Machine-learning estimates, not calculations

ML-predicted HSE06 run on 4H-SiC, one Au atom in place of a host C atom with the Sn-on-Si substitution as its nearest neighbour (remark: shallow levels aren't counted) finished: transition level above valence band (0/-1) = 1.52 eV